These calculated values have been blurred a little, so none is exact

## 4H-SiC, H interstitial and interstitial H side by side
approximate HSE06 results
binding energy for all-neutral constituents: 3.28 eV

## diamond, one O atom in place of a host C atom next to Mg on the C sublattice
approximate HSE06 results
complex binding energy, Mg_C(-2) + O_C(0) → Mg_C–O_C(-2): 4.9 eV

## HfZrO4 (space group Pc), complex of aluminum substituting for zirconium and silicon at a hafnium site, an ordered alloy
approximate HSE06 results
binding energy (positive if they attract) (between neutral defects): 0.79 eV

## SiGe, ordered as zinc blende (the real alloy is random), 1NN complex of As occupying one Si site with a vacancy on the Si sublattice
approximate HSE06 results
remark: As_Si–v_Si(+1) can rearrange into a lower defect
binding energy (positive if they attract) (Fermi level at the valence band's top): -0.05 eV

## germanium, empty Ge lattice site immediately neighbouring Sb on the Ge sublattice
approximate HSE06 results
binding energy in the neutral charge state: 2.21 eV

## ZrO2 (space group P21/c), Ta_int [+2], monoclinic, unpaired electrons: 1
approximate HSE06 results
migration enthalpy (along [1 0 1]): 2.1 eV

## Ir (space group Fm-3m), Si_Ir with a neighbouring V_Ir, fcc
approximate r2SCAN results
kinetic barrier to long-range diffusion (in all three dimensions): 1.66 eV

## h-BN (space group P63/mmc), 1NN complex of C at a site normally held by B with N at a site normally held by B
approximate HSE06 results
remark: the host may rearrange around N_B(-1)
binding energy associated with C_B(0) + N_B(-1) → C_B–N_B(-1): 1.46 eV

## wurtzite AlN, Be_Al-Be_Al pair
approximate HSE06 results
binding energy (Fermi level at mid-gap): -0.77 eV

## α-quartz SiO2, interstitial potassium beside a sulfur atom occupying an oxygen site
approximate HSE06 results
remark: the host may rearrange around S_O–K_i(0)
neutral complex dissociation energy: 0.2 eV

## hexagonal La2O3 (space group P-3m1), one O atom in an interstitial position as a nearest neighbour of one Hf atom in place of a host La atom
approximate HSE06 results
remark: the host may rearrange around Hf_La–O_i(-3)
-1/-3 level, VBM-referenced: 5.78 eV

## rutile GeO2, 1NN complex of an interstitial H atom with Al at a site normally held by Ge
approximate HSE06 results
binding energy (positive if they attract) (Al_Ge(-1) + H_i(+1) → Al_Ge–H_i(0)): 0.68 eV

## monoclinic HfO2, single Ca atom replacing Hf and W on the Hf sublattice on neighbouring sites
approximate HSE06 results
energy gain upon Ca_Hf(-2) + W_Hf(+2) → Ca_Hf–W_Hf(0): 1.16 eV

## zinc-blende ZnTe, Be_i with charge +2
approximate r2SCAN results
long-range migration barrier (in all three dimensions): 0.6 eV

## GaN (space group P63mc), B on interstitial sites in the +1 charge state, wurtzite
approximate HSE06 results
migration barrier (within the (0 0 1) plane): 1.37 eV

## GaP, mobile interstitial Ag [+1], zinc-blende
approximate r2SCAN results
migration energy (in all three dimensions): 0.9 eV

## sapphire (Al2O3), Ca on Al's site next to Ca on Al's site
approximate HSE06 results
binding energy of the 0 complex: 0.8 eV

## Ga2O3 (space group C2/m), Ta_i in charge state +3, β-phase
approximate HSE06 results
remark: In r2SCAN a form with the displaced host atom further from the guest, or the host further rearranged, lies up to 0.5 eV below the lowest compact form
migration enthalpy (along [0 0 1]): 1.1 eV

## silicon, one Pt atom in place of a host Si atom in the first coordination shell of a vacant Si site
approximate HSE06 results
binding energy for Pt_Si(-1) + v_Si(-1) → Pt_Si–v_Si(-2): 4.4 eV

## HfSiO4 (space group I41/amd), N_O + V_O complex carrying total charge +1, zircon-type
approximate r2SCAN results
remark: In r2SCAN a form with the empty site further from the guest, or the host further rearranged, lies up to 0.4 eV below the lowest compact form
rate-limiting migration barrier (along [1 0 0]): 1.63 eV

## beta-Si3N4 (space group P63/m), C on Si's site next to a vacancy of Si
approximate HSE06 results
remark: C_Si–v_Si(-4) may not be converged; C_Si–v_Si can rearrange into a lower defect; v_Si(-4) may not be converged; v_Si can rearrange into a lower defect
complex binding energy for total charge -4: 1.15 eV

## rock-salt MgO, interstitially diffusing Ag in charge state +1
approximate HSE06 results
rate-limiting migration barrier (in all three dimensions): 0.5 eV

## sinoite (Si2N2O), nearest-neighbor pair of a vacant Si site and the N vacancy
approximate HSE06 results
remark: v_N–v_Si can rearrange into a lower defect; v_N can rearrange into a lower defect; v_Si can rearrange into a lower defect
complex binding energy, v_N(+1) + v_Si(0) → v_N–v_Si(+1): 2.7 eV

## bixbyite Y2O3, interstitially diffusing As, q = -1
approximate r2SCAN results
kinetic barrier to long-range diffusion (in all three dimensions): 0.9 eV